Estimates for ideal, clean interfaces

surrogate r²SCAN+rVV10 run on I41md TaAs(001) on I4/mmm Hf3Te2(001) finished: separation work = 1.45 J m-2
surrogate r²SCAN+rVV10 run on P63/mmc Mo2GaC(0001) on P63/mmc Ti3SiC2(10-12) finished: separation work = 4.86 J m-2
surrogate r²SCAN+rVV10 run on cubic V3Ge(111) on orthorhombic Ca3SiO(110) (remark: this method failed a lab check: work of separation) finished: separation work = 1.81 J m-2
surrogate r²SCAN+rVV10 run on NaTl-type LiGa(111) on cubic Nb3Sn(111) finished: separation work = 2.58 J m-2